# Values estimated by a neural network for possibly hypothetical materials (not first-principles results)

We ran ML-HSE06 on the As_S defect in Rb2S2 [P-62m] (remark: further charges may be stable) and found that its (+1/0) charge transition level above the VBM is 0.6 eV.
When interstitial Li in LiIn5S8 [F-43m] is calculated with ML-r²SCAN with HSE06 band edges (remark: further charges may be stable), the (+1/0) charge transition level above the VBM is 1.5 eV.
We ran ML-HSE06 on the As_Se defect in GaSe [P6_3/mmc] (remark: further charges may be stable) and found that its (+1/0) charge transition level above the VBM is 0.0 eV.
We ran ML-r²SCAN with HSE06 band edges on the Cl_i defect in LuOCl [R-3m] (remark: further charges may be stable) and found that its (+1/0) charge transition level above the VBM is 1.8 eV.
When the F_S defect in Ta2BaS6 [Pbam] is calculated with ML-r²SCAN with HSE06 band edges (remark: further charges may be stable), the (+1/0) charge transition level above the VBM is 1.4 eV.
We ran ML-r²SCAN with HSE06 band edges on the Co_Zn defect in ZnHgS2 [Pmn2_1] (remark: further charges may be stable) and found that its (+1/0) charge transition level above the VBM is 0.2 eV.
We ran ML-r²SCAN+rVV10 with HSE06 band edges on the Ni_Cu defect in VCu3Te4 [P-43m] (remark: further charges may be stable) and found that its (+1/0) charge transition level above the VBM is 0.2 eV.
When the La_Se defect in BaSe3 [P-42_1m] is calculated with ML-r²SCAN+rVV10 with HSE06 band edges (remark: further charges may be stable), the (+1/0) charge transition level above the VBM is 0.9 eV.
We ran ML-HSE06 on the V_N defect in GaLuN2 [I-42d] (remark: further charges may be stable) and found that its (+1/0) charge transition level above the VBM is 2.6 eV.
We ran ML-DD-RSH-CAM on the Zn_S defect in Zn3MgS4 [I-42m] (remark: further charges may be stable) and found that its (+1/0) charge transition level above the VBM is 2.8 eV.
When the S_F defect in MgRbF3 [P6_3/mmc] is calculated with ML-r²SCAN with HSE06 band edges (remark: further charges may be stable), the (+1/0) charge transition level above the VBM is 2.9 eV.
We ran ML-r²SCAN with HSE06 band edges on the F_S defect in TlSF [R-3] (remark: further charges may be stable) and found that its (+1/0) charge transition level above the VBM is 1.1 eV.
When a vanadium antisite on the Zn site in V2Zn4O9 [P2_1] is calculated with ML-HSE06 (remark: further charges may be stable), the (+1/0) charge transition level above the VBM is 3.0 eV.
We ran ML-DD-RSH-CAM on the V_O defect in HfPb2O4 [I4/mmm] (remark: further charges may be stable) and found that its (+1/0) charge transition level above the VBM is 2.7 eV.
We ran ML-r²SCAN+rVV10 with HSE06 band edges on Sb on Ge's site in GeSe2 [I-42d] (remark: further charges may be stable) and found that its (+1/0) charge transition level above the VBM is 1.1 eV.
When the H_i defect in SnO2 [P4_2/mnm] is calculated with ML-r²SCAN with HSE06 band edges (remark: further charges may be stable), the (+1/0) charge transition level above the VBM is 2.8 eV.
When the Te_Ge defect in BeAg2GeTe4 [I-4] is calculated with ML-HSE06 (remark: further charges may be stable), the (+1/0) charge transition level above the VBM is 0.2 eV.
We ran ML-r²SCAN with HSE06 band edges on Mo on Nb's site in Li4Ta3NbO12 [R3] (remark: further charges may be stable) and found that its (+1/0) charge transition level above the VBM is 3.8 eV.
We ran ML-HSE06 on the V_Si defect in Mg2Si2SbP3 [C2] (remark: further charges may be stable) and found that its (+1/0) charge transition level above the VBM is 0.7 eV.
When the Te_N defect in pyrite-type SiN2 is calculated with ML-HSE06 (remark: further charges may be stable), the (+1/0) charge transition level above the VBM is 3.6 eV.
We ran ML-HSE06 on the F_O defect in TaAg3O4 [P-43m] (remark: further charges may be stable) and found that its (+1/0) charge transition level above the VBM is 1.7 eV.
When the Sc_Ba defect in Ba2SrB2O6 [C2/c] is calculated with ML-HSE06 (remark: further charges may be stable), the (+1/0) charge transition level above the VBM is 4.6 eV.
When Sb on W's site in Y2W3O12 [Pba2] is calculated with ML-HSE06 (remark: further charges may be stable), the (+1/0) charge transition level above the VBM is 1.2 eV.